Machine-learning estimates, not calculations

crystal & symmetry & case & functional & remark & result \\
\hline
C & Fd-3m & Ti on C's site next to a vacancy of C & ML-estimated HSE06 & - & E_bind for neutral defects (energy released on pairing) 7.36 eV \\
hexagonal La2O3 & P-3m1 & Hf on La's site next to Mg on La's site & ML-predicted HSE06 & shallow levels aren't counted & E(+1/0) - E_VBM 0.69 eV \\
4H-SiC & P63mc & B on Si's site next to F on C's site & surrogate HSE06 & shallow levels aren't counted & E(+1/0) - E_VBM 1.9 eV \\
wurtzite aluminum nitride & P63mc & C-Se pair (C_i–Se_N) & ML-HSE06 & shallow levels aren't counted & E(0/-1) - E_VBM 3.23 eV \\
ferroelectric orthorhombic hafnium oxide & - & W-Lu pair (WHf–LuHf) & surrogate HSE06 & shallow levels aren't counted & E(-2/-4) - E_VBM 5.27 eV \\
h-boron nitride & P63/mmc & Mo-Ag pair (MoB–AgB) & estimated HSE06 & shallow levels aren't counted & E(+2/+1) - E_VBM 0.92 eV \\
ordered Hf0.5Zr0.5O2 & Pc & Ga-Fe pair (GaHf–FeZr), an ordered alloy & ML-HSE06 & - & E_bind for (Fe_Zr-Ga_Hf)^+1 formed from Fe_Zr^+1 + Ga_Hf^0 (energy released on pairing) 0.39 eV \\
beta-silicon nitride & - & Se-Be pair (SeN–BeSi) & surrogate HSE06 & shallow levels aren't counted & E(+1/0) - E_VBM 0.53 eV \\
corundum (alumina) & - & N-Be pair (NO–BeAl) & ML-HSE06 & - & E_bind for Fermi level at the valence band maximum (energy released on pairing) 2.01 eV \\
zinc-blende gallium arsenide & F-43m & O-Li pair (OAs–LiGa) & estimated HSE06 & shallow levels aren't counted & E(0/-1) - E_VBM 0.06 eV \\
wurtzite GaN & P63mc & P on Ga's site next to interstitial C & ML-HSE06 & - & E_bind for (P_Ga-C_i)^+4 formed from P_Ga^+2 + C_i^+2 (energy released on pairing) -1.65 eV \\
diamond cubic Si & Fd-3m & Ge on Si's site next to Mg on Si's site & ML-estimated HSE06 & - & E_bind for (Ge_Si-Mg_Si)^+1 formed from Ge_Si^0 + Mg_Si^+1 (energy released on pairing) 0.29 eV \\
quartz-type germanium dioxide & - & Zn-Ag pair (ZnGe–AgGe) & ML-predicted HSE06 & - & E_bind for (Ag_Ge-Zn_Ge)^-5 formed from Ag_Ge^-3 + Zn_Ge^-2 (energy released on pairing) -2.57 eV \\
HfSiO4 & I41/amd & vacancy of Hf next to a vacancy of Hf & ML-estimated HSE06 & - & E_bind for (Vac_Hf-Vac_Hf)^-2 formed from Vac_Hf^-2 + Vac_Hf^0 (energy released on pairing) 1.71 eV \\
rutile tin dioxide & P42/mnm & W-Lu pair (WSn–LuSn) & surrogate HSE06 & - & E_bind for (Lu_Sn-W_Sn)^+1 formed from Lu_Sn^-1 + W_Sn^+2 (energy released on pairing) 1.22 eV \\
ZrO2 & P21/c & Zn migration by the interstitial mechanism, monoclinic, charge 0 & ML-estimated r2SCAN & - & migration barrier 2.24 eV \\
monoclinic gallium oxide & - & Fe-Sc pair (Fe_i–Sc_Ga) & ML-estimated HSE06 & - & E_bind for Fermi level at the conduction band minimum (energy released on pairing) 0.17 eV \\
alpha-quartz SiO2 & P3221 & Ba on Si's site next to a vacancy of O & ML-predicted HSE06 & shallow levels aren't counted & E(-1/-2) - E_VBM 5.49 eV \\
rutile (titanium dioxide) & - & P-Al pair (PO–AlTi) & ML-HSE06 & shallow levels aren't counted & E(+6/+4) - E_VBM 1.37 eV \\
rhombohedral perovskite lanthanum aluminate & - & W-Re pair (WAl–ReLa) & ML-estimated HSE06 & - & E_bind for (Re_La-W_Al)^+2 formed from Re_La^+1 + W_Al^+1 (energy released on pairing) 0.58 eV \\
bixbyite indium oxide & - & Sb-N pair (SbIn–NO) & ML-predicted HSE06 & shallow levels aren't counted & E(+4/+3) - E_VBM 0.7 eV \\
2H-tungsten disulfide & - & S-Mn pair (S_i–Mn_i) & ML-estimated HSE06 & - & E_bind for neutral defects (energy released on pairing) 1.11 eV \\